Estimates from a network trained on simulations for known or invented materials (not first-principles results).

Ca3MgPb3O7 (space group Pcca)
functional: ML-HSE06 hybrid DFT
electronic permittivity: 4.7

rhombohedral Hf<sub>6</sub>V<sub>11</sub>Fe<sub>3</sub>CoNi<sub>6</sub> (space group R-3m)
functional: ML-r2SCAN meta-GGA
bulk modulus: 168 GPa

triclinic Sr<sub>18</sub>Ge<sub>6</sub>AsN<sub>3</sub>O<sub>2</sub> (space group P1), migration of the O vacancy, path: the easiest
functional: ML-r2SCAN on a learned potential's paths
migration barrier: 2.5 eV

rhombohedral AgGaO<sub>2</sub> (silver gallium oxide) (space group R-3m), Sr dopant on an Ag site
functional: ML-r2SCAN with HSE06 band edges
remark: further charges may be stable
transition level above valence band (+1/0): 2.0 eV

tetragonal In<sub>2</sub>TeS<sub>2</sub> (space group I4<sub>1</sub>md)
functional: ML-r2SCAN and r2SCAN+rVV10
electronic permittivity: 5.5

Ag(001) on Pt2Si(101) (ThH2 structure)
functional: ML-r2SCAN+rVV10
remark: this method failed a lab check
work of separation: 2.3 J/m²

Zr (space group P63/mmc), dilute Ba solute
functional: ML-r2SCAN meta-GGA
heat of solution from its element: 2.4 eV

V3MgN (space group Pm-3m), V and Mg on each other's sites, charge: 0
functional: ML-r2SCAN meta-GGA
energy to exchange two nearby atoms: 1.6 eV

Sr4Bi6O19 (space group I23)
functional: ML-r2SCAN meta-GGA
formation energy: -1.6 eV per atom

NaNiPu2S4 (space group Cmcm), (111) surface
functional: ML-r2SCAN+rVV10
surface energy: 0.8 J/m²

amorphous Fe-Hf-Ta alloy (40 at.% Hf and 19 at.% Ta, balance Fe)
functional: ML-r2SCAN meta-GGA
remark: a learned potential made the glass; the modulus is about 15% above a fully relaxed glass's
Young's modulus: 106 GPa

film of vanadium aluminum carbide (0001) on nickel carbide (10-14)
functional: ML-r2SCAN+rVV10
remark: this method failed a lab check
work of separation: 5.2 J/m²